# Values estimated by a neural network for real and hypothetical materials (not first-principles results)

Calculations on Zn3MgS4 (space group #148) with ML-r2SCAN meta-GGA yield a rigidity modulus of 28.4 GPa.